# Surrogate-model predictions for known or invented materials

[ML-DFT (r2SCAN)] Hf1 Ni1 Sr4 [C2/c]: logarithmic derivative of the magnetic moment with respect to volume = 0.57
[ML-DFT (r2SCAN)] Ba2Re5B4 [Fmmm]: visible transmittance T_vis at a film thickness of 10 nm = 29.5 %